MgMnPdGa in P-6m2, no. 187 by ML-r2SCAN => estimated band gap 0.00 eV
CaMg2Sb2(10-11) surface in P-3m1, no. 164 by ML-r2SCAN => ionization energy 4.03 eV
a-Nb24.6Ti4.7O70.8 by ML-r2SCAN with HSE06's shift (remark: a learned potential made the glass; this method failed a lab check) => estimated Tauc gap 4.12 eV
Sc4Ga4Si3Ge3O24 in P6_3, no. 173 by ML-HSE06 => estimated band gap 5.74 eV